Machine-learning estimates, not calculations

1. Fm-3m Mg2Sn(111) grown on F-43m CdS(110): ML-estimated r2SCAN+rVV10 work of separation W_sep 0.84 J m-2
2. Fm-3m Fe3Al(111) grown on Cmcm CrB(010): ML-estimated r2SCAN+rVV10 work of separation W_sep 5.66 J m-2
3. P63/mmc Zn(0001) on Pm-3m VRh3(100): ML-estimated r2SCAN+rVV10 work of separation W_sep 3.7 J m-2
4. P4_2/mnm MoO2(101) grown on P4/mmm CuAu(001): ML-estimated r2SCAN+rVV10 work of separation W_sep 2.21 J m-2
5. Pm-3m TbHg(100) grown on Fm-3m ScSe(100): ML-estimated r2SCAN+rVV10 work of separation W_sep 1.63 J m-2
6. Fm-3m Pd(100) grown on I4/m Ta4N5(001): ML-estimated r2SCAN+rVV10 work of separation W_sep 3 J m-2
7. P-3m1 MgI2(0001) grown on F-43m BAs(110): ML-estimated r2SCAN+rVV10 work of separation W_sep 0.21 J m-2
8. Im-3m Ir3Ge7(110) grown on F-43m InAs(110): ML-estimated r2SCAN+rVV10 (remark: this method failed a lab check: work of separation) work of separation W_sep 1.51 J m-2